Task: estimate the ML-r²SCAN result for Pd3S8 (P-1).
Answer: intensity reflection coefficient at 633 nm 37.9 %

Task: estimate the ML-r²SCAN result for Zr2Mn3Ir (R-3m).
Answer: intensity reflection coefficient at 633 nm 57.0 %

Task: estimate the ML-r²SCAN result for CuMgLa2 (Pnma).
Answer: intensity reflection coefficient at 633 nm 65.8 %

Q: What does ML-r²SCAN give for In2AgCuPd2Hf2 (Pmmm)?
A: The intensity reflection coefficient at 633 nm is 49.7 %.

Q: What does ML-r²SCAN give for AgIr2Mg8 (C2/m)?
A: The intensity reflection coefficient at 633 nm is 61.5 %.

Q: What does ML-r²SCAN give for Au6ZnAg2 (C2/m)?
A: The intensity reflection coefficient at 633 nm is 88.6 %.

Q: What does ML-r²SCAN give for Sn4Rh4Sr3 (I-43m)?
A: The intensity reflection coefficient at 633 nm is 46.3 %.

Q: What does ML-r²SCAN give for InY3 (Pm-3m)?
A: The intensity reflection coefficient at 633 nm is 63.4 %.

Task: estimate the ML-r²SCAN result for Fe5YSrSb3As2 (P-4).
Answer: intensity reflection coefficient at 633 nm 47.1 %

Q: What does ML-r²SCAN give for NbTaScCsC (P3m1)?
A: The intensity reflection coefficient at 633 nm is 46.4 %.

Task: estimate the ML-r²SCAN result for Sc2Mn9Al2GaPd6 (P3m1).
Answer: intensity reflection coefficient at 633 nm 51.9 %

Q: What does ML-r²SCAN give for TiNbFeMoIr3Ru5 (P4mm)?
A: The intensity reflection coefficient at 633 nm is 63.3 %.

Q: What does ML-r²SCAN give for Au2In9Si (P4/mmm)?
A: The intensity reflection coefficient at 633 nm is 84.5 %.

Q: What does ML-r²SCAN give for Ga7Au12La2 (P-3)?
A: The intensity reflection coefficient at 633 nm is 67.2 %.

Task: estimate the ML-r²SCAN result for Ga4Ru3Y2 (Fmmm).
Answer: intensity reflection coefficient at 633 nm 56.7 %

Task: estimate the ML-r²SCAN result for Nb14RhAu (Cmmm).
Answer: intensity reflection coefficient at 633 nm 67.1 %